Rough figures, taken from calculations and perturbed at random.

The migration barrier (in all three dimensions) for diffusion of scandium-site zinc via scandium vacancies in bixbyite scandium sesquioxide (net charge -4) (remark: The guest and the vacancy have formal charges of one sign, so they may repel, and be kept together only by the definition), according to approximate r²SCAN, is 1.85 eV.
Approximate r²SCAN puts the free energy of segregation to grain boundaries for O in Ag at 850 K at -0.2 eV.
The short answer is that the approximate r2SCAN+rVV10 with HSE06 band edges hole barrier from the lower sheet into the upper for a bilayer with MoSeTe on top of HfS2 (remark: unreliable, as it has next to no gap; this method failed a lab check: barrier for holes) is about -1.60 eV.
The hole barrier from the first layer into the second that approximate HSE06 + SOC assigns to the Zn0.125Cd0.8125Mg0.0625Te/Hg0.375Mg0.625Te heterojunction (substrate: CdTe(110)) is about 0.49 eV.
Going by approximate r²SCAN, the activation energy of diffusion for diffusion of ruthenium-site niobium via ruthenium vacancies in hcp elemental ruthenium should be about 5.1 eV.
We consider a Cr(110)/As2S3(010) stack (remark: this method failed a lab check: a barrier's change between two metals on one substrate), for which the approximate r2SCAN+rVV10 with HSE06 band edges hole barrier is about 0.09 eV.
Going by approximate r2SCAN+rVV10 with HSE06 band edges, the electron barrier from the lower sheet into the upper for a bilayer with GeH on top of MoSSe should be about 0.0 eV.
Estimated hole barrier for a TiSi2(111) [Fddd]/RuGa2(111) stack (remark: this method failed a lab check: a barrier's change between two metals on one substrate) (approximate r2SCAN+rVV10 with HSE06 band edges): 0.01 eV.
